N incorporated on the C sublattice (N_C) in hexagonal SiC (silicon carbide) in P6₃mc, hexagonal was studied in ML-DD-RSH-CAM (remark: further charges may be stable), where its transition level above valence band (+1/0) equals 3.24 eV.
A Se interstitial (Seᵢ) in orthorhombic Sr₂ZnSe₃ in Pnma, orthorhombic was studied in ML-r2SCAN with HSE06 band edges (remark: further charges may be stable), where its transition level above valence band (+1/0) equals 0.43 eV.
Interstitial W in WS2 in R3m was studied in ML-DD-RSH-CAM (remark: further charges may be stable), where its transition level above valence band (+1/0) equals 1.05 eV.
Cl incorporated on the Se sublattice (Cl_Se) in orthorhombic PtGeSe in Pca2₁, orthorhombic was studied in ML-DD-RSH-CAM (remark: further charges may be stable), where its transition level above valence band (+1/0) equals 0.73 eV.
Interstitial Ni in NiTiO3 in R-3 was studied in ML-HSE06 (remark: further charges may be stable), where its transition level above valence band (+1/0) equals 3.48 eV.
Within ML-r2SCAN with HSE06 band edges, Se vacancy in Ca2P2Se6 in P21/c (remark: further charges may be stable) is found to have a transition level above valence band (+1/0) of 0.35 eV.
La incorporated on the Ca sublattice (La_Ca) in cubic Ca₃GeO in Pm-3m, cubic was studied in ML-HSE06 (remark: further charges may be stable), where its transition level above valence band (+1/0) equals 0.42 eV.
A S vacancy (V_S) in cubic Ca₂SnS₄ in Fd-3m, cubic was studied in ML-DD-RSH-CAM (remark: further charges may be stable), where its transition level above valence band (+1/0) equals 1.46 eV.
Within ML-HSE06, a Te-on-Cd antisite (Te_Cd) in monoclinic Cd₄SnTeS₄ in P2₁/c, monoclinic (remark: further charges may be stable) is found to have a transition level above valence band (+1/0) of 0.46 eV.
Within ML-HSE06, W incorporated on the Nb sublattice (W_Nb) in orthorhombic CuNbS₃ in Pnma, orthorhombic (remark: further charges may be stable) is found to have a transition level above valence band (+1/0) of 0.58 eV.
Interstitial S in CdMgS2 in Pna21 was studied in ML-r2SCAN with HSE06 band edges (remark: further charges may be stable), where its transition level above valence band (+1/0) equals 0.73 eV.
Within ML-HSE06, Si on B's site in CaGaO(BO3) in Ccc2 (remark: further charges may be stable) is found to have a transition level above valence band (+1/0) of 4.89 eV.
F incorporated on the S sublattice (F_S) in triclinic Cs₉CuAg₂W₃S₁₅ in P-1, triclinic was studied in ML-r2SCAN+rVV10 with HSE06 band edges (remark: further charges may be stable), where its transition level above valence band (+1/0) equals 1.32 eV.
An O vacancy (V_O) in rhombohedral ScAl₇O₁₂ in R-3, rhombohedral was studied in ML-HSE06 (remark: further charges may be stable), where its transition level above valence band (+1/0) equals 4.22 eV.
Within ML-HSE06, Co incorporated on the Zn sublattice (Co_Zn) in zinc-blende ZnO (remark: further charges may be stable) is found to have a transition level above valence band (+1/0) of 0.96 eV.
Zr incorporated on the La sublattice (Zr_La) in orthorhombic La₂CuGaSe₅ in Cmc2₁, orthorhombic was studied in ML-HSE06 (remark: further charges may be stable), where its transition level above valence band (+1/0) equals 1.28 eV.
Fe incorporated on the Ca sublattice (Fe_Ca) in trigonal Sr₂CaO₃ in P-3m1, trigonal was studied in ML-HSE06 (remark: further charges may be stable), where its transition level above valence band (+1/0) equals 2.25 eV.
Within ML-r2SCAN+rVV10 with HSE06 band edges, Ba incorporated on the Rb sublattice (Ba_Rb) in cubic Rb₃SeAt in Pm-3m, cubic (remark: further charges may be stable) is found to have a transition level above valence band (+1/0) of 2.33 eV.
Within ML-r2SCAN with HSE06 band edges, W incorporated on the Y sublattice (W_Y) in trigonal LaYTeO₆ in P312, trigonal (remark: further charges may be stable) is found to have a transition level above valence band (+1/0) of 3.60 eV.
P incorporated on the Si sublattice (P_Si) in trigonal Li₄As₂Si₆ in P-3m1, trigonal was studied in ML-r2SCAN with HSE06 band edges (remark: further charges may be stable), where its transition level above valence band (+1/0) equals 0.82 eV.
Within ML-HSE06, a Be-on-Te antisite (Be_Te) in trigonal MgBeTe₂ in P3, trigonal (remark: further charges may be stable) is found to have a transition level above valence band (+1/0) of 1.41 eV.
Cl incorporated on the O sublattice (Cl_O) in orthorhombic BaCO₃ (barium carbonate) in Pnma, orthorhombic was studied in ML-HSE06 (remark: further charges may be stable), where its transition level above valence band (+1/0) equals 3.31 eV.
F incorporated on the O sublattice (F_O) in monoclinic Zn₄V₂O₉ in P2₁, monoclinic was studied in ML-r2SCAN with HSE06 band edges (remark: further charges may be stable), where its transition level above valence band (+1/0) equals 2.90 eV.
Within ML-DD-RSH-CAM, In incorporated on the Cd sublattice (In_Cd) in monoclinic Cu₂CdGeSe₂S₂ in C2, monoclinic (remark: further charges may be stable) is found to have a transition level above valence band (+1/0) of 1.62 eV.
An As interstitial (Asᵢ) in orthorhombic Mg₂As₂O₇ (magnesium pyroarsenate) in Imma, orthorhombic was studied in ML-DD-RSH-CAM (remark: further charges may be stable), where its transition level above valence band (+1/0) equals 5.40 eV.
Zr incorporated on the La sublattice (Zr_La) in trigonal La₂O₃ (lanthanum oxide) in P-3m1, trigonal was studied in ML-HSE06 (remark: further charges may be stable), where its transition level above valence band (+1/0) equals 4.77 eV.
As vacancy in CuAs2O6 in Pbcn was studied in ML-r2SCAN with HSE06 band edges (remark: further charges may be stable), where its transition level above valence band (+1/0) equals 0.97 eV.
Within ML-r2SCAN+rVV10 with HSE06 band edges, a N vacancy (V_N) in triclinic RuO₂(NO₂)(NO₃) in P-1, triclinic (remark: further charges may be stable) is found to have a transition level above valence band (+1/0) of 0.66 eV.
Within ML-r2SCAN with HSE06 band edges, Ti incorporated on the Bi sublattice (Ti_Bi) in orthorhombic Ba₅SiBi₂ in Pnma, orthorhombic (remark: further charges may be stable) is found to have a transition level above valence band (+1/0) of 0.28 eV.
Within ML-HSE06, Pr on Cu's site in Cu2B2Te3Se in C2 (remark: further charges may be stable; 4f levels left out) is found to have a transition level above valence band (+1/0) of 0.97 eV.
Li incorporated on the Mg sublattice (Li_Mg) in antifluorite dimagnesium carbide was studied in ML-r2SCAN with HSE06 band edges (remark: further charges may be stable), where its transition level above valence band (+1/0) equals 0.07 eV.
Within ML-DD-RSH-CAM, Zr on Pr's site in NaPrTe2 in Fd-3m (remark: further charges may be stable; 4f levels left out) is found to have a transition level above valence band (+1/0) of 1.57 eV.